# Output of a DFT surrogate for materials that may not exist (not first-principles results)

When Ta0.44Zr0.38Hf0.18O2.22 glass is calculated with ML-r2SCAN (remark: a learned potential made the glass), the low-frequency dielectric constant is 20.5.

When Zn0.7Ge0.16Al0.14O1.23 glass is calculated with ML-r2SCAN (remark: a learned potential made the glass), the low-frequency dielectric constant is 11.2.

When amorphous La54Zr46 oxide is calculated with ML-r2SCAN (remark: a learned potential made the glass), the low-frequency dielectric constant is 24.9.

When Si0.6Y0.23B0.17O1.8 glass is calculated with ML-r2SCAN (remark: a learned potential made the glass), the low-frequency dielectric constant is 6.60.

When Te0.81Zn0.09Si0.06Hf0.04O1.91 glass is calculated with ML-r2SCAN (remark: a learned potential made the glass), the low-frequency dielectric constant is 19.6.

We ran ML-r2SCAN on Hf0.82Si0.09Al0.09OxNy glass (N/(N+O) = 0.35) (remark: a learned potential made the glass) and found that its low-frequency dielectric constant is 20.4.

When Si0.52P0.24B0.24O2 glass is calculated with ML-r2SCAN (remark: a learned potential made the glass), the low-frequency dielectric constant is 3.97.

We ran ML-r2SCAN on Zr0.76Al0.16Sc0.08O1.88 glass (remark: a learned potential made the glass) and found that its low-frequency dielectric constant is 21.4.